Estimated by a model fitted to DFT

ML-predicted r2SCAN+rVV10 run on Fm-3m Co2FeSi(111) on P-31m PbSb2O6(11-20) (remark: this method failed a lab check: work of separation) finished: ideal work of separation (W_sep) = 2.8 J/m²
ML-predicted r2SCAN+rVV10 run on aluminum antimonide (110) on a rubidium auride oxide (110) substrate finished: ideal work of separation (W_sep) = 0.3 J/m²
ML-predicted r2SCAN+rVV10 run on SrNb4O6 (001) on a zirconium (0001) substrate finished: ideal work of separation (W_sep) = 2.3 J/m²
ML-predicted r2SCAN+rVV10 run on B13C2 (0001) on a thorium monotelluride (110) substrate finished: ideal work of separation (W_sep) = 2.8 J/m²
ML-predicted r2SCAN+rVV10 run on holmium nitride (100) on a Mg2PN3 (100) substrate finished: ideal work of separation (W_sep) = 1 J/m²
ML-predicted r2SCAN+rVV10 run on bismuth selenide (0001) on a rubidium hexachlorotellurate (111) substrate finished: ideal work of separation (W_sep) = 0.2 J/m²
ML-predicted r2SCAN+rVV10 run on platinum diphosphide (110) on a zinc aluminate (110) substrate finished: ideal work of separation (W_sep) = 1.5 J/m²
ML-predicted r2SCAN+rVV10 run on SrAgP (10-14) on a lead selenide (100) substrate finished: ideal work of separation (W_sep) = 1 J/m²
ML-predicted r2SCAN+rVV10 run on R-3c Ga2O3(01-12) on Pca21 ZrO2(110) finished: ideal work of separation (W_sep) = 1.6 J/m²
ML-predicted r2SCAN+rVV10 run on neodymium (0001) on a pentatitanium trisilicide (0001) substrate finished: ideal work of separation (W_sep) = 2.8 J/m²
ML-predicted r2SCAN+rVV10 run on tantalum diboride (10-11) on a SrMg2Bi2 (0001) substrate (remark: this method failed a lab check: work of separation) finished: ideal work of separation (W_sep) = 1.3 J/m²
ML-predicted r2SCAN+rVV10 run on titanium trialuminide (101) on a hexagonal zinc sulfide (10-10) substrate (remark: this method failed a lab check: work of separation) finished: ideal work of separation (W_sep) = 1.6 J/m²